All results below come from a machine-learned surrogate that estimates what the named method would give; none is a calculation or measurement. Some random noise has been added.

The ML-hybrid DFT (HSE06) number for the total association energy (energy released when the vacancy and all dopants come together, all species neutral) of a monovacancy with three In substituted in its first shell in elemental silicon is 5.1 eV.
Note that the ML-hybrid DFT (HSE06) binding energy of the complex for neutral defects (positive means attraction) for the vacancy–Re complex (VO–ReLa) in hexagonal La2O3 is 0.6 eV.
At the ML-hybrid DFT (HSE06) level, the binding energy (positive if they attract) (between neutral defects) for the Sb_O-O_i associate in rhombohedral LaAlO3 is 2.58 eV.
At the ML-hybrid DFT (HSE06) level, the association energy for neutral pair from neutral constituents (positive if bound) for In on Ge's site next to Mn on Si's site in zinc-blende SiGe (F-43m, an ordered alloy) is 0.2 eV.
Applied to a vacancy with one As and three Mg on neighbouring lattice sites in diamond cubic Si (Fd-3m), ML-hybrid DFT (HSE06) gives the total neutral-cluster binding energy as 6.41 eV.
Property: dopant segregation energy; system: the C$_{49}$-TiSi$_{2}$/Ge(111) heterointerface hosting a substitutional carbon atom (remark: an idealized interface); ML-DFT (r2SCAN) value: -0.8 eV.
Evaluating the bulk-to-interface segregation energy for substitutional selenium on the Ge site at the a-TiO$_{2}$/Ge(100) interface (remark: an idealized interface; a learned potential made the glass) with ML-DFT (r2SCAN) gives -1.4 eV.
What does ML-hybrid DFT (HSE06) give for the binding energy of the complex for neutral pair from neutral constituents (> 0 is attractive) of a pair made of O at an interstitial site and Ni at an interstitial site in α-Ge? about 0.4 eV.
Evaluating the binding energy of the complex for neutral pair from neutral constituents (positive = bound) for the Be$_{\mathrm{W}}$–Ag$_{\mathrm{i}}$ complex in 2H-tungsten(IV) selenide with ML-hybrid DFT (HSE06) gives about 1.7 eV.
In ML-DFT (r2SCAN), the relaxed separation work associated with an interface holding an amount of chlorine equivalent to 1.83 ML between Ba(110) and VC(110) (remark: not checked against measurements) is 1.33 J/m².
The predicted interface segregation energy for an interface between Ni$_{3}$Ge and Si(100) containing one niobium atom in an interstitial position (remark: an idealized interface), using ML-DFT (r2SCAN), is -1.87 eV.
For Pt(001) in contact with Sr-terminated SrHfO$_{3}$(101) across an interface containing titanium at an areal density of 12.1 nm^-2 (remark: not checked against measurements), ML-DFT (r2SCAN) gives the relaxed work of separation as 1.5 J/m².
